{"compound": "CdInSbTe", "space_group": "R3m", "method": "ML-HSEsol", "remark": "without LO-TO splitting", "highest zone-center phonon frequency [cm⁻¹]": 181}
{"compound": "CuZnHfSe4", "space_group": "Imma", "method": "ML-DFT (r2SCAN)", "remark": "without LO-TO splitting", "highest zone-center phonon frequency [cm⁻¹]": 253}
{"compound": "PdHf11N16", "space_group": "P2", "method": "ML-DFT (r2SCAN)", "remark": "without LO-TO splitting", "highest zone-center phonon frequency [cm⁻¹]": 759}
{"compound": "Nd2BAlO6", "space_group": "P21/c", "method": "ML-hybrid DFT (HSE06)", "remark": "without LO-TO splitting", "highest zone-center phonon frequency [cm⁻¹]": 955}
{"compound": "ScGa3O6", "space_group": "R3", "method": "ML-DFT (r2SCAN)", "remark": "without LO-TO splitting", "highest zone-center phonon frequency [cm⁻¹]": 683}
{"compound": "BaAg2HgF6", "space_group": "Cmmm", "method": "ML-DFT (r2SCAN)", "remark": "without LO-TO splitting", "highest zone-center phonon frequency [cm⁻¹]": 399}
{"compound": "SrAlMoF6", "space_group": "P312", "method": "ML-r2SCAN+U", "remark": "without LO-TO splitting", "highest zone-center phonon frequency [cm⁻¹]": 591}
{"compound": "Bi2O2(SeO3)", "space_group": "C2/c", "method": "ML-r2SCAN+rVV10", "remark": "without LO-TO splitting", "highest zone-center phonon frequency [cm⁻¹]": 808}